- Gd2Th2O7 in P-1, calculated at 300 K: ML-DFT (r2SCAN) κ_lat without phonon-isotope scattering 3.8 W m⁻¹ K⁻¹
- spinel ZnY2S4: ML-r2SCAN+rVV10 lattice contribution to the thermal conductivity at 300 K (directional average, single isotope per element, r2SCAN + BTE) 6.4 W m⁻¹ K⁻¹
- SrBiBSe4 in C2/m, temperature: 300: ML-DFT (r2SCAN) lattice contribution to the thermal conductivity at 300 K (directional average, single isotope per element, r2SCAN + BTE) 0.67 W m⁻¹ K⁻¹
- Ba2CaSb2 in Cmc21, calculated at 300 K: ML-r2SCAN+rVV10 κ_lat without phonon-isotope scattering 1.21 W m⁻¹ K⁻¹
- Na2Mg(SO4)2·2H2O in P-1, calculated at 300 K: ML-DFT (r2SCAN) κ_lat without phonon-isotope scattering 1.89 W m⁻¹ K⁻¹
- Al2Cr3GaBi3O18 in P2, calculated at 300 K: ML-r2SCAN+U κ_lat without phonon-isotope scattering 2.47 W m⁻¹ K⁻¹
- Cu2ZnO4 in I41/amd, calculated at 300 K: ML-DFT (r2SCAN) κ_lat without phonon-isotope scattering 26.2 W m⁻¹ K⁻¹
- HfRe2O6 in P213, temperature: 300: ML-DFT (r2SCAN) lattice contribution to the thermal conductivity at 300 K (directional average, single isotope per element, r2SCAN + BTE) 5.4 W m⁻¹ K⁻¹
- Ge3As4 in P-43m: ML-r2SCAN+rVV10 lattice contribution to the thermal conductivity at 300 K (directional average, single isotope per element, r2SCAN + BTE) 14.8 W m⁻¹ K⁻¹
- CaSi8As8Se3S5 in P-1, calculated at 300 K: ML-DFT (r2SCAN) κ_lat without phonon-isotope scattering 2.46 W m⁻¹ K⁻¹
- Al6Ga5Sb7As4 in C2: ML-r2SCAN+rVV10 lattice contribution to the thermal conductivity at 300 K (directional average, single isotope per element, r2SCAN + BTE) 21.2 W m⁻¹ K⁻¹
- Ga4SnBi2Se in I-42m, calculated at 300 K: ML-r2SCAN+rVV10 κ_lat without phonon-isotope scattering 6.4 W m⁻¹ K⁻¹